Machine-learning estimates, not calculations

| crystal | theory | remark | work of separation W_sep [J m-2] |
|---|---|---|---|
| trigonal silver subfluoride (101̄0)/titanium disilicide (010) (Fddd) stack | surrogate r2SCAN+rVV10 | - | 2.16 |
| Ca(001) on N-ended TaN(10−12) (tungsten carbide structure) | surrogate r2SCAN+rVV10 | this method has passed no lab check, and failed one on pairs that react | 2.78 |